A fitted model's guesses for real and hypothetical materials:

| formula | symmetry | case | method | IP [eV] |
|---|---|---|---|---|
| ordered Hg0.75Zn0.25S | I-42m | (101) facet, from the bulk band edges | ML-HSE06 | 6.3 |
| Pa4Na3KO12 | Im-3 | (411) facet, from the bulk band edges | ML-r2SCAN | 5.3 |
| Ba4SrLaSb3Te4Se4 | P-1 | (-213) surface, from the bulk band edges | ML-HSE06 | 4.5 |
| magnesium germanium nitride | I4_1/amd | (101) facet, from the bulk band edges | ML-HSE06 | 5.3 |
| Al4ZrHfO10 | I-42d | (101) facet, from the bulk band edges | ML-HSE06 | 8.0 |
| Dion–Jacobson Nb3Sr2RbO10 | - | (101) facet, from the bulk band edges | ML-r2SCAN | 5.8 |
| SrSiP2O8 | C2/m | (101) facet, from the bulk band edges | ML-HSE06 | 8.9 |
| Hf2Sr3O7 | I4/mmm | (110) facet, from the bulk band edges | ML-r2SCAN | 6.0 |
| YLaSiS5 | Pmc2_1 | (110) facet, from the bulk band edges | ML-r2SCAN+rVV10 | 6.3 |
| LaSe2F | P-1 | (01-2) facet, from the bulk band edges | ML-HSE06 | 5.6 |
| Li7H5O | Cmcm | (100) facet, from the bulk band edges | ML-HSE06 | 5.1 |
| tin dioxide | P4_2/mnm | (101) facet, from the bulk band edges | ML-HSE06 | 8.6 |